Approximate values: calculated results with some random noise added.

We consider Li (interstitial) at the boundary between the Si0.75Ge0.25 layer and the underlying Si(110) (impurity sheet density 1.19×10¹⁴ cm⁻²) (remark: the alloy is an ordered stand-in), for which the approximate HSE06 hybrid DFT segregation energy from bulk Si is -0.01 eV.
Approximate r2SCAN meta-GGA predicts the bulk-to-interface segregation energy ΔE_seg (Si0.5Ge0.5 bulk reference) for Sn substituting for Ge or Si at the Si0.5Ge0.5/Si(110) heterointerface (impurity sheet density 0.6×10¹⁴ cm⁻²) (remark: the alloy is an ordered stand-in) to be about 0.02 eV.
The approximate r2SCAN meta-GGA data give the bulk-to-interface segregation energy ΔE_seg (In0.5Ga0.5As bulk reference) for substitutional Mg on the Al, Ga or In site at the In0.5Al0.5As/In0.5Ga0.5As(001) heterointerface (impurity sheet density 1.44×10¹⁴ cm⁻²) as about 0.05 eV.
Q: What is the approximate r2SCAN meta-GGA bulk-to-interface segregation energy ΔE_seg (GaAs bulk reference) for In_Al or In_Ga at the Al0.5Ga0.5As/GaAs(001) interface (impurity sheet density 0.78×10¹⁴ cm⁻²)? A: about -0.1 eV.
Based on approximate r2SCAN meta-GGA, the bulk-to-interface segregation energy ΔE_seg (Si0.5Ge0.5 bulk reference) for Cl (interstitial) at the boundary between the Si0.5Ge0.5 layer and the underlying Si(111) (impurity sheet density 0.65×10¹⁴ cm⁻²) (remark: the alloy is an ordered stand-in) is estimated at about 0.03 eV.
Approximate r2SCAN meta-GGA puts the bulk-to-interface segregation energy ΔE_seg (In0.5Ga0.5P bulk reference) for substitutional Zn on the Al, Ga or In site at the In0.5Al0.5P/In0.5Ga0.5P(001) heterointerface (impurity sheet density 0.78×10¹⁴ cm⁻²) at 0.02 eV.
[approximate HSE06 hybrid DFT] The segregation energy from bulk Si for GaP on Si(001) with In incorporated on Si sites at the interface (impurity sheet density 1.69×10¹⁴ cm⁻²) is about -0.92 eV.
At the approximate r2SCAN meta-GGA level, the segregation energy from bulk Si for Zn in place of Ge or Si at the interface of Si on Si0.75Ge0.25(001) (0.83×10¹⁴ per cm²) (remark: the alloy is an ordered stand-in) is about -0.25 eV.
Entry for interstitial lithium at the interface of germanium grown on (110)-oriented silicon (impurity sheet density 1.59×10¹⁴ cm⁻²): approximate r2SCAN meta-GGA segregation energy from bulk Si = 0.02 eV.
Approximate r2SCAN meta-GGA bulk-to-interface segregation energy ΔE_seg (Si0.75Ge0.25 bulk reference) for B substituting for Ge or Si at the Si0.75Ge0.25/Si(110) heterointerface (impurity sheet density 0.6×10¹⁴ cm⁻²) (remark: the alloy is an ordered stand-in): about 0.06 eV.
The approximate HSE06 hybrid DFT bulk-to-interface segregation energy ΔE_seg (Si0.5Ge0.5 bulk reference) for B substituting for Ge or Si at the Si0.5Ge0.5/Si(001) heterointerface (impurity sheet density 1.69×10¹⁴ cm⁻²) (remark: the alloy is an ordered stand-in) is 0.12 eV.
As for interfacial As-site P in the In0.5Al0.5As/In0.5Ga0.5As(001) heterostructure (impurity sheet density 0.72×10¹⁴ cm⁻²), the bulk-to-interface segregation energy ΔE_seg (In0.5Al0.5As bulk reference) with approximate r2SCAN meta-GGA comes out at about 0.00 eV.
Approximate HSE06 hybrid DFT predicts the bulk-to-interface segregation energy ΔE_seg (GaN bulk reference) for Sn_Ga or Sn_In at the In0.25Ga0.75N/GaN(0001) interface (impurity sheet density 2.85×10¹⁴ cm⁻²) to be -0.26 eV.
